Estimated by a model fitted to DFT

Within ML-estimated HSE06, a nearest-neighbor pair of P on the Hf site and a B_Hf substitution in monoclinic HfO2 is found to have a complex binding energy for total charge -2 of 0.72 eV. A pair made of a vanadium interstitial and arsenic incorporated on the silicon sublattice in 4H-carborundum in P6₃mc was studied in surrogate HSE06, where its pairing energy for (As_Si–vanadiumᵢ)• formed from As_Si• + vanadiumᵢ× (energy cost of separating the pair) equals 0.31 eV. Within estimated HSE06, Ga on Zr's site next to Te on O's site in monoclinic ZrO2 (remark: shallow levels aren't counted) is found to have a +5/+3 level below the conduction band minimum of 4.4 eV. B substituting for Ga next to a B atom occupying a Ga site in wurtzite GaN was studied in ML-predicted HSE06, where its binding energy for E_F pinned at the conduction band's bottom equals -0.05 eV. One C atom in an interstitial position as a nearest neighbour of a single Cl atom replacing Se in bulk 2H-WSe2 was studied in surrogate HSE06 (remark: shallow levels aren't counted), where its transition level above valence band (+3/+2) equals 0.16 eV. Li on Al's site next to Si on Al's site in α-Al2O3 was studied in ML-HSE06 (remark: shallow levels aren't counted), where its ε(+1/0) − E_V equals 0.88 eV. Te at a site normally held by O next to Ge at a site normally held by Ga in β-Ga2O3 was studied in surrogate HSE06 (remark: shallow levels aren't counted), where its ε(+5/+3) above the valence band maximum equals 0.57 eV. The Sr_Ga-O_i pair in InGaZnO4 in P2/m (an ordered alloy) was studied in ML-predicted HSE06 (remark: shallow levels aren't counted), where its transition level above valence band (+1/0) equals 0.56 eV.